Crystal  Symmetry  System  Theory  Median group speed of heat-conducting phonon modes [km s⁻¹]
CsLiTeO4  I-4  at 300 K  ML-r2SCAN  1.63
Mg2CaP2  P21/c  at 300 K  ML-r²SCAN+rVV10  3.51
KAu(SO4)2  P-1  at 300 kelvin  ML-r2SCAN  1.99
Y2Te2S  Immm  at 300 kelvin  ML-r²SCAN+rVV10  2.00
NaSrGaN2  P2_1/c  at 300 kelvin  ML-r2SCAN  3.15
CoTi(PO4)2  P1  at 300 kelvin  ML-r²SCAN+U  3.65
BaSr2VSi2O9  C2  at 300 kelvin  ML-r²SCAN+U  2.93
LuNb7O19  P-6c2  at 300 K  ML-r2SCAN  2.53
SeS (selenium monosulfide)  P6_422  at 300 kelvin  ML-r²SCAN+rVV10  1.81
CsKGe2Pt  Cmcm  at 300 kelvin  ML-r²SCAN+rVV10  1.57
La2Sc2H6O9  P2_12_12_1  at 300 kelvin  ML-r2SCAN  2.82
PdGeSe3  C2/m  at 300 kelvin  ML-r²SCAN+rVV10  1.94
AgLiGa2Te2Se2  C2  at 300 kelvin  ML-r²SCAN+rVV10  1.58
Hf2FeSSb2  I-42d  at 300 kelvin  ML-r2SCAN  2.36
Nd3YSc4O12  Pm  at 300 K  ML-r2SCAN  3.46
ReB6O12  P-1  at 300 kelvin  ML-r2SCAN  2.86
CoAs2O6  P-31m  at 300 kelvin  ML-r2SCAN  3.92
AgBeAs  P4/nmm  at 300 kelvin  ML-r2SCAN  2.11
Sr2Mg4S3O3  Amm2  at 300 kelvin  ML-r²SCAN+rVV10  3.06
SrLaCuOsO6  P1  at 300 kelvin  ML-r2SCAN  2.57
CsH2SNO3  P21/c  at 300 K  ML-r2SCAN  1.58
RbKNa2S2  P4mm  at 300 kelvin  ML-r²SCAN+rVV10  2.17
Ge2Cr2SnS6  C2/m  at 300 kelvin  ML-r2SCAN  2.38
Mg3AsN  Pm-3m  at 300 kelvin  ML-r2SCAN  3.75
Sr2CoF6  Cmce  at 300 kelvin  ML-r2SCAN  2.61
Sr6LaAl(BO3)6  R-3  at 300 kelvin  ML-r2SCAN  2.95
AgMgPS4  I-4  at 300 kelvin  ML-r2SCAN  1.92
Sr2MgSbAs  P2_1/c  at 300 kelvin  ML-r²SCAN+rVV10  2.00
Ag5BiPNO5  R3m  at 300 K  ML-r2SCAN  1.42
BaTbO(AsO4)  P1  at 300 kelvin  ML-r2SCAN  2.28
Al2GaAg3Hg6S12  I-42m  at 300 kelvin  ML-r²SCAN+rVV10  1.221
IrWO6  P21/c  at 300 K  ML-r2SCAN  3.19